According to ML-r2SCAN, Ba2SO5 [#12] (remark: without LO-TO splitting) has a highest optical phonon frequency at Γ of 1094 cm-1.

At the ML-r2SCAN level, Ba4SrAl6 [P-6m2] (remark: without LO-TO splitting) shows a highest optical phonon frequency at Γ of 300 cm-1.

According to ML-HSE06, langasite-type Sr3Ga3NbSi2O14 (remark: without LO-TO splitting) has a highest optical phonon frequency at Γ of 1001 cm-1.

At the ML-HSE06 level, KTbO2 [#166] (remark: without LO-TO splitting) shows a highest optical phonon frequency at Γ of 483 cm-1.

According to ML-r²SCAN+U, La2FeNi3Ir3O18 [#8] (remark: without LO-TO splitting) has a highest optical phonon frequency at Γ of 736 cm-1.

According to ML-r²SCAN+U, HgAl2SiO6 [#5] (remark: without LO-TO splitting) has a highest optical phonon frequency at Γ of 994 cm-1.

According to ML-r²SCANh, SnGeS2 [P213] (remark: without LO-TO splitting) has a highest optical phonon frequency at Γ of 331 cm-1.

According to ML-r²SCAN+rVV10, In3As4 [#166] (remark: without LO-TO splitting) has a highest optical phonon frequency at Γ of 212 cm-1.